Estimates for ideal, clean interfaces

ML-estimated r2SCAN+rVV10 predicts that Nb(100) on top of ZnSe$_{2}$(100) (remark: this method failed a lab check: work of separation) has a work of separation of 3.7 J/m².
ML-estimated r2SCAN+rVV10 predicts that Fm-3m Au(111) on Pmna PdP2O6(010) (remark: this method failed a lab check: work of separation) has a work of separation of 0.46 J/m².
ML-estimated r2SCAN+rVV10 gives P63/mmc AlTi4N3(0001) on Pnma GdGaO3(110) (remark: this method failed a lab check: work of separation) a work of separation of 2.91 J/m².
ML-estimated r2SCAN+rVV10 gives ZrN(100) on top of DyH$_{2}$(110) a work of separation of 1.5 J/m².
ML-estimated r2SCAN+rVV10 gives Ta$_{4}$N$_{5}$(100) on top of TiSe(10$\bar{1}$0) a work of separation of 1.82 J/m².
ML-estimated r2SCAN+rVV10 predicts that Rh$_{2}$P(111) on top of Ca$_{3}$GeO(110) (remark: this method failed a lab check: work of separation) has a work of separation of 2.14 J/m².
ML-estimated r2SCAN+rVV10 predicts that Ti$_{5}$Al$_{2}$C$_{3}$(0001) on top of Pt$_{2}$B(0001) has a work of separation of 6.09 J/m².
ML-estimated r2SCAN+rVV10 predicts that Mg(10$\bar{1}$0) on top of LaZn$_{5}$(0001) has a work of separation of 2.27 J/m².